Approximate values: calculated results with some random noise added.

For sample 1 of the a-Ti₀.₆₂(Si,Ge)0.38/Si₀.₅Ge₀.₅ junction with P-for-Ge substitution in the amorphous layer (site 9, coordination shell of 9 Ti), the change in n-type Schottky barrier height expected from approximate HSE06 (VASP, unrelaxed, k points: 2) is about 0.1 eV.
Approximate r2SCAN+rVV10 puts the unrelaxed work of adhesion for monolayer antimonene on Mg(10-10) (remark: the sheet didn't stay whole) at about 1.4 J/m^2.
Approximate DFT-r2SCAN puts the GB segregation energy E_seg per defect for the Ru(101̄2) GB with O_Ru at the compressed site at about -1.74 eV.
The approximate DFT-HSE06 data give the interface segregation energy E_seg with respect to bulk Si for the H interstitial at the interface between Ge and the Si(001) substrate (sheet concentration of 1.69×10¹⁴ atoms/cm²) as about -0.02 eV.
The approximate PBE0 result for the binding energy of the complex (Al(Ga)× + Ti(Ga)× -> (Al(Ga)–Ti(Ga))×, energy cost of separating the pair) of an Al–Ti defect pair (AlGa–TiGa) in β-Ga₂O₃ is about 0.22 eV.
Note that the approximate DFT-r2SCAN impurity energy in bulk germanium relative to bulk silicon for the Ge/Si(111) heterostructure with an interfacial Ge or Si atom replaced by Al (sheet concentration of 1.95×10¹⁴ atoms/cm²) is about -0.70 eV.
For W-vacancy-assisted migration of W-site Ti in bcc W, we find the approximate DFT-r2SCAN diffusion activation energy Q to be 5.6 eV.
Going by approximate PBE0, the (0/1+) charge transition level above the VBM for a F–La defect pair (FO–LaHf) in m-HfO₂ should be 1.3 eV.
What does approximate DFT-HSE06 give for the (1-/0) charge transition level below the CBM of a Sr–vacancy defect pair (SrHf–VO) in HfZrO₄ (Pc, no. 7, ordered alloy phase)? about 1.1 eV.
Evaluating the formation energy ΔEf per vacancy for Ir-vacancy-assisted migration of Ir-site Sn in fcc Ir with approximate DFT-r2SCAN gives 1.5 eV.
Entry for rhombohedral Al₂O₃(011̄2) grown on ZnF₂(100): approximate r2SCAN+rVV10 with HSE06 band edges VBO (Al₂O₃ − ZnF₂) = about 1.5 eV.
Question: For a F–Li defect pair (FO–LiMg) in B1 MgO, what is the E_rel (lowest found at r = 4.7 Å, q = 0, zero at the nearest pair) in approximate DFT-r2SCAN? Answer: 0.58 eV.
Q: What is the approximate r2SCAN+rVV10 unrelaxed work of adhesion for the single-layer ZrSe₃/Bi(0001) interface (remark: the sheet didn't stay whole)? A: 1.1 J/m^2.
The binding energy of the complex (Mg(B)′ + V(B)′ -> (Mg(B)–V(B))′′, energy cost of separating the pair) for a Mg–vacancy defect pair (MgB–VB) in BN (F4̄3m, no. 216) (remark: Mg_B–v_B can rearrange into a lower defect), according to approximate PBE0, is 0.1 eV.
In the approximate DFT-HSE06 description of N on O's site next to Nb on Sn's site in rutile SnO2 (P42/mnm), the binding energy of the complex (N(O)× + Nb(Sn)• -> (N(O)–Nb(Sn))•, energy cost of separating the pair) is -0.52 eV.
Question: For the rhodium Σ11(113) boundary hosting phosphorus in interstitial void no. 1, what is the GB segregation energy E_seg per defect in approximate r2SCAN (Ansatz, on a learned potential's structure, coarse mesh)? Answer: -1.1 eV.
Approximate DFT-r2SCAN puts the segregation energy at the most favorable site for H in Ir at 550 K at -0.99 eV.
The predicted binding energy of the complex (Fermi level at the conduction band minimum, energy cost of separating the pair) for Si on In's site next to W on In's site in bixbyite In2O3 (Ia-3), using approximate DFT-HSE06, is about 0.19 eV.
